Output of a DFT surrogate for known or invented materials (not first-principles results).

According to ML-r2SCAN+U, TiW3(BiO4)6 in P1 has a rigidity modulus of 52 GPa.
At the ML-r2SCAN+rVV10 with HSE06 band edges level, Cu(100) on an YTaO4(001) substrate (remark: this method failed a lab check) shows an n-type Schottky barrier of 1.03 eV.
According to ML-r2SCAN+rVV10, Na(100) deposited on Mo2N(101), fit 3 (remark: this method failed a lab check) has an ideal work of separation of 1.54 J m-2.
According to ML-r2SCAN, In3Ag2Sb2PtAu2 in P1 has an incompressibility of 84 GPa.
According to ML-r2SCAN+U+rVV10, Tl2PbGeCl6 in R-3 has an enthalpy of formation of -1.14 eV per atom.
At the ML-r2SCAN level, Na3GeTe3 in C2/c shows a clamped-ion dielectric permittivity ε(∞) of 5.97.
At the ML-r2SCAN with HSE06 band edges level, Se on Rb's site in Rb2PbSn2Se4 in C2/m (in the growth that favours it most) (remark: further charges may be stable) shows a formation energy (EF = Eg/2) of 1.04 eV.
At the ML-RPBE level, Ca6Bi2S9 (10-11) in P-3m1 shows a RPBE adsorption energy of OH of 0.40 eV.
At the ML-r2SCAN level, Li2Ag3Au6O2 in Pnnn shows an estimated band gap of 0.00 eV.
At the ML-r2SCAN+rVV10 level, Sr6AsP3 in R3 shows an enthalpy of formation of -1.22 eV per atom.
At the ML-r2SCAN+rVV10 level, bilayer Zr2AsSe2 (remark: this method failed a lab check) shows a W_sep of 0.343 J m-2.
At the ML-r2SCAN level, Tb3Ga8Si3Ir9 in P-3m1 shows a rigidity modulus of 69 GPa.
According to ML-r2SCAN, Ba2Cr2Pt3 in C2/m has a rigidity modulus of 26.2 GPa.
At the ML-r2SCAN level, KRa(BH4)3 in P21212 shows an estimated band gap of 6.40 eV.
According to ML-r2SCAN with HSE06's shift, amorphous (SiO2)0.819(Y2O3)0.064(ZrO2)0.117 (remark: a learned potential made the glass; this method failed a lab check) has an estimated E_Tauc of 6.05 eV.
At the ML-r2SCAN+U level, Ni2CoO2(ScO3) in Pbam shows a CBM effective mass of 1.68 m₀.
At the ML-r2SCAN+rVV10 level, BaMgIr2RuC (100) in C2/m shows a work function Φ of 2.69 eV.
According to an ML model of a dielectric-dependent hybrid + spin-orbit coupling, a β-Al1.25In0.25Ga0.5O3/β-Ga1.25Al0.75O3 heterostructure (substrate: β-Al0.75Ga1.25O3(001)) (remark: this method failed a lab check) has a ΔEc (β-Al0.75Ga1.25O3 relative to β-Al1.25In0.25Ga0.5O3) of 0.02 eV.
At the ML-r2SCAN+rVV10 level, hexagonal ZnS(0001)A [4H polytype] deposited on Ba2CaWO6(110) (remark: this method failed a lab check) shows an ideal work of separation of 1.05 J m-2.
At the ML-r2SCAN with HSE06 band edges level, ScCu2Ga on GaSb(001) (remark: this method failed a lab check) shows an n-type Schottky barrier of 0.13 eV.
At the ML-r2SCAN level, amorphous Fe67P11B17W5 (remark: a learned potential made the glass) shows a formation energy of -0.03 eV per atom.
According to ML-r2SCAN, Cu2AlBSe4 in I-4 has a high-frequency dielectric constant ε∞ (r2SCAN) of 7.94.
At the ML-r2SCAN with HSE06 band edges level, F_O in ZnSiO3 (zinc metasilicate) in C2/c (remark: further charges may be stable) shows an E(+1/0) - E_VBM of 4.90 eV.
At the ML-r2SCAN+rVV10 level, amorphous Al0.85Si0.15O1.39N0.12 (remark: a learned potential made the glass) shows a formation energy of -3.00 eV per atom.
At the ML-r2SCAN+U+rVV10 level, V6O5F19 (100) in P1 (from the bulk band edges) shows an ionization potential (IP) of 8.87 eV.
At the ML-r2SCAN level, NbZn26Fe7BIr2 in Pm-3m shows an enthalpy of formation of -0.03 eV per atom.
At the ML-r2SCAN level, Ti2Nb4C3As3 (310) in C2/c shows a γ_surf of 1.80 J m-2.
At the ML-HSE06 level, MgZn3O8 (111) in Pban (from the bulk band edges) shows an ionization potential (IP) of 6.22 eV.
According to ML-r2SCAN+rVV10 with HSE06 band edges, the 1L GaS/MoSi2(110) interface (remark: this method failed a lab check) has an n-type Schottky barrier of 0.54 eV.
According to ML-r2SCAN+rVV10, amorphous SnO2–TeO2–ZrO2 (55 mol% SnO2, 36 mol% TeO2, 9 mol% ZrO2) (remark: a learned potential made the glass) has a mass density (ρ) of 5.94 g cm⁻³.
According to ML-HSE06, Ac3FeCoB3O12 in Pmn21 has an estimated band gap of 3.19 eV.
According to ML-r2SCAN+rVV10 with HSE06 band edges, I_Se in RbAgSe4 in P212121 (in the growth that favours it most) (remark: further charges may be stable) has a formation energy (EF = Eg/2) of 1.46 eV.